Estimates, from a fitted model

For each compound: ML-estimated bulk modulus K [GPa]; ML-estimated enthalpy of formation from the elements [eV/atom]; ML-estimated melting temperature [kelvin]; ML-estimated thermal conductivity [W/(m K)]; ML-estimated average atomic volume [Å³ per atom]
cerium carbide (CeC4) | 110 -0.15 2412 23.5 12.60
calcium niobium copper oxide (Ca3Nb2CuO9) | 140 -2.91 2006 2.17 12.01
Sr6Ir2C3O16 | 90 -2.29 1447 1.46 12.85
indium(II) oxide | 90 -1.59 1596 21.2 17.51
lithium titanium aluminum oxide (LiTi2AlO6) | 140 -3.20 1633 3.78 10.28
MnPSe2.96S0.04 | 34 -0.51 1082 6.2 23.6
Cl3OBr | 8 -0.15 219 1.01 26.4
As12Ru4Y | 130 -0.47 1514 3.47 17.92
calcium nickel titanium oxide (CaNi3Ti4O12) | 210 -2.71 1922 2.90 10.07
lutetium erbium boride (Lu0.99Er0.01B2) | 190 -0.90 2532 55 11.20
O6ScTl3 | 160 -1.58 1603 4.06 13.45
RbSbTe3O10 | 47 -1.38 1090 1.46 15.59
intermetallic Nb0.92Al0.08 | 180 -0.08 2151 15.9 17.92
Na2MnC2O8 | 42 -1.60 722 2.58 12.00
intermetallic CePdNi4 | 150 -0.39 1631 28.3 14.41
Nb2AsN | 230 -0.92 2203 16.9 13.89
BaZn(CO3)2 | 68 -2.12 1205 1.95 12.28
intermetallic Ni0.14Co0.86 | 190 -0.03 1667 119 11.08
sodium gallium selenide (NaGaSe2) | 31 -1.02 1042 1.62 24.2
rubidium strontium europium arsenide (RbSr4EuAs4) | 34 -1.22 1613 1.15 32.7
Ti6SiC4N | 200 -1.09 2688 25.8 11.08
mercury manganese oxide (HgMnO3) | 160 -1.26 1237 2.90 11.20
hexagonal chromium manganese carbide (Cr2MnC) (P63/mmc) | 200 -0.13 1706 10.7 10.02
tetragonal intermetallic Sc2InPd2 (P4/mbm) | 100 -0.87 1562 20.5 18.79